Estimated by a model fitted to DFT

When a CoPt(001) (P4/mmm)/Ga2O3(100) (C2/m) junction is calculated with surrogate r2SCAN+rVV10 (remark: this method failed a lab check: work of separation), the ideal work of separation is 1.1 J m-2.
We ran surrogate r2SCAN+rVV10 on a SiSe2(110) (Ibam)/SrHfO3(010) (Pnma) junction and found that its ideal work of separation is 0.4 J m-2.
We ran surrogate r2SCAN+rVV10 on a SiC2N4(110) (Pn-3m)/Sr2Ta2O7(010) (Cmcm) junction and found that its ideal work of separation is 0.3 J m-2.
When a TaSb2(20-1) (C2/m)/TmTl(110) (Pm-3m) junction is calculated with surrogate r2SCAN+rVV10, the ideal work of separation is 1.8 J m-2.